hexagonal Ir3 W1 (P6₃/mmc)
functional: ML-r2SCAN
ρ(300 K): 17 micro-ohm cm

triclinic Be4 Ni3 O16 Th5 (P1), (102) facet
functional: ML-r2SCAN
surface energy per unit area: 1.4 J/m²

Al₀.₃₇₅Ga₀.₆₂₅As₀.₈₇₅Sb₀.₁₂₅/Zn₀.₁₈₇₅Cd₀.₃₁₂₅Mg₀.₅S, (001) orientation, at the in-plane lattice constant of InP
functional: ML-HSE06 + spin-orbit coupling
remark: this method failed a lab check
valence band offset E_v(Al₀.₃₇₅Ga₀.₆₂₅As₀.₈₇₅Sb₀.₁₂₅) − E_v(Zn₀.₁₈₇₅Cd₀.₃₁₂₅Mg₀.₅S): 1.9 eV

hexagonal Ba2 Ga1 Nb1 O6 (P6₃/mmc)
functional: ML-HSE06
predicted band-gap energy: 4.4 eV

HfS₂ monolayer in contact with Re(101̄0)
functional: ML-r2SCAN+rVV10
work of separation without relaxation: 2.2 J/m²

crystalline W₃MoC₄/HfO₂ interface
functional: ML-r2SCAN
remark: a learned potential made the glass
ideal work of separation with unrelaxed surfaces: 1.6 J/m²

tetragonal Ba1 Be31 Ga1 La2 Si3 (P4/nmm)
functional: ML-r2SCAN
ρ(300 K): 22 micro-ohm cm

tetragonal Al1 La2 Pt3 Si4 (P4̄m2), (112) facet
functional: ML-r2SCAN
electron work function: 3.9 eV

cubic C8 Mo1 Zr7 (Fm3̄m), C diffusing interstitially, path: the easiest
functional: ML-r2SCAN on a learned potential's paths
migration barrier E_m: 0.9 eV

monoclinic Ca1 Cu3 O9 P2 (P2₁/c)
functional: ML-HSE06
predicted band-gap energy: 3.7 eV

triclinic Ni1 O5 Si2 (P1̄)
functional: ML-r2SCAN+U and HSE06
high-frequency dielectric constant: 2.7

TbPS4 (P-1), at 300 K
functional: ML-r2SCAN+rVV10
isotope-pure lattice thermal conductivity (LTC): 2.3 W m-1 K-1